{"formula": "C2/c ZnSiO₃(100)/R3̄c Al₂O₃(011̄2) interface, coincidence cell 2", "xc": "ML-r2SCAN+rVV10", "remark": "this method failed a lab check", "work of separation per unit area [J m-2]": 1.68}
{"formula": "P6̄m2 InSe(0001)/P4/nmm BaHI(001) interface", "xc": "ML-r2SCAN+rVV10", "remark": "this method failed a lab check", "work of separation per unit area [J m-2]": 0.17}
{"formula": "F-43m BP(110) on I4/mcm Mo5Ge3(110)", "xc": "ML-r2SCAN+rVV10", "remark": "this method failed a lab check", "work of separation per unit area [J m-2]": 2.99}
{"formula": "P4/nmm SrTiN₂(001)/I4̄2d CuInSe₂(101) interface", "xc": "ML-r2SCAN+rVV10", "remark": "this method failed a lab check", "work of separation per unit area [J m-2]": 0.68}
{"formula": "P4/mmm Sr₂Nb₅O₉(001)/Pm3̄m NiAl(110) interface", "xc": "ML-r2SCAN+rVV10", "remark": "this method failed a lab check", "work of separation per unit area [J m-2]": 1.39}
{"formula": "Pcca BiGaO₃(001)/P6₃mc GaN(101̄0) interface", "xc": "ML-r2SCAN+rVV10", "remark": "this method failed a lab check", "work of separation per unit area [J m-2]": 1.69}
{"formula": "P6/mmm LaZn₅(112̄1)/P1̄ In₄Sn₃O₁₂(100) interface", "xc": "ML-r2SCAN+rVV10", "remark": "this method failed a lab check", "work of separation per unit area [J m-2]": 2.37}
{"formula": "Pm3̄m ScAl₃(110)/Pm3̄m SrTiO₃(110) interface", "xc": "ML-r2SCAN+rVV10", "remark": "this method failed a lab check", "work of separation per unit area [J m-2]": 1.86}
{"formula": "Pnma PbCl2(100) on Cmcm Hf3AlN(001), fit 2", "xc": "ML-r2SCAN+rVV10", "remark": "this method failed a lab check", "work of separation per unit area [J m-2]": 1.84}
{"formula": "P63/mmc La(0001) on Fm-3m SrS(100)", "xc": "ML-r2SCAN+rVV10", "remark": "this method failed a lab check", "work of separation per unit area [J m-2]": 0.77}
{"formula": "Pmn2₁ AgCu₂PS₄(010)/F4̄3m AgI(110) interface, coincidence cell 2", "xc": "ML-r2SCAN+rVV10", "remark": "this method failed a lab check", "work of separation per unit area [J m-2]": 0.21}
{"formula": "P6/mmm TaB₂(0001)/F4̄3m BN(110) interface", "xc": "ML-r2SCAN+rVV10", "remark": "this method failed a lab check", "work of separation per unit area [J m-2]": 3.07}
{"formula": "P6₃mc ZnO(112̄0)/Fm3̄m NaCl(100) interface", "xc": "ML-r2SCAN+rVV10", "remark": "this method failed a lab check", "work of separation per unit area [J m-2]": 0.86}
{"formula": "P3̄m1 BaMg₂P₂(101̄1)/I4₁/amd SrCu₂O₂(101) interface", "xc": "ML-r2SCAN+rVV10", "remark": "this method failed a lab check", "work of separation per unit area [J m-2]": 1.37}
{"formula": "P6₃/mmc Zr(101̄0)/P4/mmm FePt(001) interface", "xc": "ML-r2SCAN+rVV10", "remark": "this method failed a lab check", "work of separation per unit area [J m-2]": 5.02}
{"formula": "P4/mmm BaNb₄O₆(001)/P6₃/mmc Pt₂Si₃(101̄0) interface", "xc": "ML-r2SCAN+rVV10", "remark": "this method failed a lab check", "work of separation per unit area [J m-2]": 1.25}
{"formula": "F4̄3m ZnS(100)/Fd3̄m C(100) interface", "xc": "ML-r2SCAN+rVV10", "remark": "this method failed a lab check", "work of separation per unit area [J m-2]": 2.66}
{"formula": "P3̄m1 SrMg₂N₂(0001)/P6₃/mmc Hf(0001) interface, coincidence cell 4", "xc": "ML-r2SCAN+rVV10", "remark": "this method failed a lab check", "work of separation per unit area [J m-2]": 2.10}
{"formula": "P6/mmm VB₂(101̄2)/P6₃/mmc Ti(0001) interface, coincidence cell 3", "xc": "ML-r2SCAN+rVV10", "remark": "this method failed a lab check", "work of separation per unit area [J m-2]": 5.42}
{"formula": "Im-3m W(110) on C2/m As2Te3(100)", "xc": "ML-r2SCAN+rVV10", "remark": "this method failed a lab check", "work of separation per unit area [J m-2]": 2.52}
{"formula": "Fm3̄m ZrO₂(110)/Pbcn CaB₂O₄(101) interface", "xc": "ML-r2SCAN+rVV10", "remark": "this method failed a lab check", "work of separation per unit area [J m-2]": 1.35}
{"formula": "P6₃/mcm Ti₅Si₃(101̄0)/I4̄2d CuGaTe₂(103) interface", "xc": "ML-r2SCAN+rVV10", "remark": "this method failed a lab check", "work of separation per unit area [J m-2]": 2.59}
{"formula": "Fm3̄m LaS(100)/Pm3̄m LuMg(100) interface", "xc": "ML-r2SCAN+rVV10", "remark": "this method failed a lab check", "work of separation per unit area [J m-2]": 1.34}
{"formula": "P4/nmm WO₃(001)/Pnma SnS(100) interface", "xc": "ML-r2SCAN+rVV10", "remark": "this method failed a lab check", "work of separation per unit area [J m-2]": 0.34}